Estimates from a network trained on simulations for known or invented materials (not first-principles results)

formula	space group	system	functional	remark	result
Re5OsB2	Amm2	-	ML-PBEsol	-	estimated bandgap 0.0 eV
C₁₂Cl₂F₁₆N₂O	P-1, #2	-	ML-r2SCAN+rVV10	-	hole effective mass 13 m0
cubic CsPbBr₃(100) with a trigonal Ni₂In₃(01-11) overlayer	-	-	ML-r2SCAN+rVV10 with HSE06 band edges	this method failed a lab check	electron barrier height 0.4 eV
YSb/Ge(100) Schottky junction	-	-	ML-r2SCAN	-	interfacial energy γ 0.6 J/m2
Cu₂SiTe₄Zn	I-42m, #121	Li_Zn defect	ML-r2SCAN+rVV10 with HSE06 band edges	further charges may be stable	(0/-) level relative to the valence band maximum 0.0 eV
Rb16MgHg7F32	Pmmm	(201) surface	ML-r2SCAN	-	γ_surf 0.3 J/m2
SiGe (Ge fraction 0.5)/SiGe (Ge fraction 0.125) heterostructure, strained to Si₀.₇₅Ge₀.₂₅ (110)	-	-	ML-HSE06 + SOC	this method failed a lab check	conduction-band offset (Si₀.₈₇₅Ge₀.₁₂₅ minus Si₀.₅Ge₀.₅) -0.2 eV
Ba₂Ge₂O₁₅Pb₃Ti₃	Cm, #8	-	ML-r2SCAN+rVV10	-	mean κ_lat at 300 K with no phonon–isotope scattering (r2SCAN phonon BTE) 1.9 W m⁻¹ K⁻¹
cubic HfN(100)/cubic PbF₂(111) stack	-	-	ML-r2SCAN+rVV10	this method failed a lab check	work of separation W_sep 1.6 J/m2
amorphous tellurium tantalum oxide (Te₀.₉Ta₀.₁O₂.₀₅)	-	-	ML-r2SCAN+rVV10	a learned potential made the glass	formation energy E_f -1.3 eV/atom
Ag₅AuGaMg₄	C2/m, #12	-	ML-r2SCAN	-	enthalpy of formation -0.2 eV/atom
TiTaNb2	F-43m	-	ML-r2SCAN	-	bulk elastic modulus 160 GPa
Ca₂HfP₄Ti	P2/m, #10	-	ML-r2SCAN	-	shear modulus 61 GPa
LaN₁₃Sc₆Y₆	P-1, #2	-	ML-HSE06	-	estimated bandgap 1.0 eV
indium(III) chloride	R-3c, #167	(01-12) face	ML-r2SCAN	-	ionization potential 8.5 eV
cubic ZnSe(110) on cubic CaSe(100)	-	-	ML-r2SCAN+rVV10 with HSE06 band edges	-	valence-band offset (ZnSe minus CaSe) -0.1 eV